Values estimated by a neural network for possibly hypothetical materials (not calculations).

When interstitial H in mercury cadmium sulfide (HgCd$_{2}$S$_{3}$) (space group Fdd2) (in the growth that favours it most) is calculated with ML-r2SCAN with HSE06 band edges (remark: further charges may be stable), the defect formation energy at mid-gap is 0.78 eV.
When amorphous Te$_{0.65}$Ge$_{0.16}$As$_{0.15}$Sb$_{0.04}$ is calculated with ML-DFT (r2SCAN) (remark: a learned potential made the glass), the static dielectric constant is 26.5.
When Zr(0001) on orthorhombic perovskite-type LaScO$_{3}$(001) is calculated with ML-r2SCAN+rVV10 with HSE06 band edges, the n-type Schottky barrier is 1.30 eV.
We ran ML-DFT (r2SCAN) on S dissolved in Ru at 800 K and found that its ΔG$_{seg}$ (bulk → GB) is -1.63 eV.
We ran ML-DFT (r2SCAN) on ScCuIO$_{6}$ (space group C2) and found that its valence-band hole effective mass is 10.8 m0.
When cubic Ge(110) grown on trigonal MgAl$_{2}$C$_{2}$(10$\bar{1}$1) is calculated with ML-r2SCAN+rVV10 with HSE06 band edges, the valence band discontinuity ΔE$_{v}$ (positive if higher in Ge) is 0.54 eV.
We ran ML-DFT (r2SCAN) on a (110) slab of Li$_{7}$Y$_{7}$Al$_{2}$SiTe$_{15}$ (space group C2/m) and found that its VBM depth below vacuum is 4.41 eV.
We ran ML-HSE06+SOC on an AlP$_{0.375}$As$_{0.625}$/Hg$_{0.1875}$Cd$_{0.5}$Mg$_{0.3125}$S heterostructure, (110) orientation, at the in-plane lattice constant of GaAs (remark: this method failed a lab check) and found that its conduction band discontinuity ΔE$_{c}$ (positive if higher in Hg$_{0.1875}$Cd$_{0.5}$Mg$_{0.3125}$S) is -0.68 eV.
We ran ML-r2SCAN+rVV10 on cobalt palladium telluride (CoPdTe$_{4}$) (space group P2/m) and found that its bulk modulus is 57 GPa.
We ran ML-DFT (r2SCAN) on Sr$_{6}$Os$_{2}$Bi intermetallic (space group Immm) and found that its intraband plasma frequency is 1.70 eV.
When amorphous Si$_{0.47}$Y$_{0.3}$Mg$_{0.23}$O$_{1.62}$ is calculated with ML-r2SCAN+rVV10 (remark: a learned potential made the glass), the formation energy per atom (E$_{form}$) is -3.27 eV/atom.
We ran ML-r2SCAN+rVV10 on rubidium calcium iodide (RbCa$_{2}$I$_{5}$) (space group P2$_{1}$/m) and found that its electron band mass is 0.90 m0.
When amorphous Ta$_{0.84}$Sr$_{0.16}$O$_{x}$ is calculated with ML-DFT (r2SCAN) (remark: a learned potential made the glass), the static dielectric constant is 17.9.
We ran ML-DFT (r2SCAN) on a (10$\bar{1}$) slab of Ni$_{6}$BeAu$_{4}$Al intermetallic (space group P2$_{1}$) and found that its surface energy per unit area is 1.47 J/m².
When Li$_{2}$SeO$_{4}$ (space group Fddd) is calculated with ML-GW (G0W0 from r2SCAN), the predicted bandgap energy is 7.81 eV.
We ran ML-r2SCAN+rVV10 with HSE06 band edges on cubic ZnS(110) grown on cubic RuSe$_{2}$(100) and found that its valence band discontinuity ΔE$_{v}$ (positive if higher in ZnS) is -0.52 eV.
When Li2La2SiGe (space group F-43m) is calculated with ML-hybrid DFT (HSE06), the electronic dielectric constant is 19.3.
We ran ML-r2SCAN+rVV10 with HSE06 band edges on Nb(110) on rhombohedral oxyfluoride-type YOF(0001) and found that its n-type Schottky barrier is 2.28 eV.
When Ba$_{3}$RhPt$_{3}$ intermetallic (space group C2/m) is calculated with ML-DFT (r2SCAN), the intraband plasma frequency is 2.23 eV.
We ran ML-hybrid DFT (HSE06) on CuMgGe$_{3}$N$_{5}$ (space group P2$_{1}$) and found that its predicted bandgap energy is 2.08 eV.
When Y$_{2}$Ge$_{3}$N$_{4}$ (space group P222$_{1}$) is calculated with ML-DFT (PBEsol), the bulk modulus is 116 GPa.
We ran ML-r2SCAN+U on CsFe(NO$_{3}$)(PO$_{4}$) (space group P$\bar{1}$) and found that its formation energy per atom is -1.70 eV/atom.
When RbMgBi intermetallic (space group P4/nmm) is calculated with ML-HSEsol, the low-frequency dielectric constant is 12.1.
When a (21$\bar{3}$1) slab of BeInPSe (space group R3m) (from the bulk band edges) is calculated with ML-hybrid DFT (HSE06), the VBM depth below vacuum is 5.61 eV.
We ran ML-DFT (r2SCAN) on a (120) slab of BrF$_{5}$ (space group I4) and found that its VBM depth below vacuum is 9.61 eV.
We ran ML-HSE06+SOC on In0.25Al0.75N/In0.0625Al0.3125Ga0.625N on AlN(0001) (remark: this method failed a lab check) and found that its conduction band discontinuity ΔE$_{c}$ (positive if higher in In$_{0.0625}$Al$_{0.3125}$Ga$_{0.625}$N) is 0.18 eV.
We ran ML-DFT (r2SCAN) on silver magnesium indium selenide (AgMg$_{2}$InSe$_{4}$) (space group I$\bar{4}$m2) and found that its low-frequency dielectric constant is 8.8.
We ran ML-r2SCAN with hybrid band edges on amorphous Zr$_{0.6}$Nb$_{0.4}$O$_{2.2}$ on top of 4H-SiC (remark: a learned potential made the glass; this method failed a lab check) and found that its conduction band discontinuity ΔE$_{c}$ (positive if higher in Zr$_{0.6}$Nb$_{0.4}$O$_{2.2}$) is -0.10 eV.
We ran ML-DFT (r2SCAN) on sodium bismuth telluride (Na$_{2}$BiTe) (space group R$\bar{3}$m) and found that its resistivity ρ at 300 K is 54 micro-ohm cm.
When SrPt$_{3}$In$_{6}$ intermetallic (space group P2$_{1}$/m) is calculated with ML-DFT (r2SCAN), the bulk modulus is 81 GPa.
We ran ML-DFT (r2SCAN) on YTi$_{10}$C$_{3}$N$_{5}$ (space group R$\bar{3}$m) and found that its predicted bandgap energy is 0.00 eV.
We ran ML-r2SCAN+rVV10 on Zn$_{4}$In$_{4}$As$_{4}$SeS$_{3}$ (space group R3m) and found that its G is 28.3 GPa.